Machine-learning estimates for materials that may not exist (not calculations).

crystal	space group	case	theory	remark	result
Li2Mg4BiAuSe4S4	P-1	-	ML-r2SCAN+rVV10	-	E_f -1.1 eV/atom
KSrTe2	Pbcm	-	ML-r2SCAN+rVV10	-	E_f -1.5 eV/atom
monoclinic disodium cyanamide	C2/m	-	ML-r2SCAN meta-GGA	-	mh 2.7 m0
NbW/a-HfO2 interface, with 7 interfacial O atoms per nm²	-	-	ML-r2SCAN meta-GGA	a learned potential made the glass	rigid work of separation 3.2 J m-2
Mg8Hg4Se3S9	C2	-	ML-HSEsol	without LO-TO splitting	highest-frequency Γ mode without LO–TO splitting 375 cm-1
Zr4Fe6AlSi	P-3m1	neutral Si vacancy, Si-rich	ML-r2SCAN meta-GGA	-	E_form 3.9 eV
monoclinic Fe(SO4)H	C2/c	-	ML-r2SCAN+U	without LO-TO splitting	highest-frequency Γ mode without LO–TO splitting 3530 cm-1
orthorhombic CoPd6Zn5(001) surface	Immm	-	an ML model of the study of adsorption in HSE06 (starting from r2SCAN's structures)	-	hybrid-DFT (HSE06) adsorption energy for *H -0.3 eV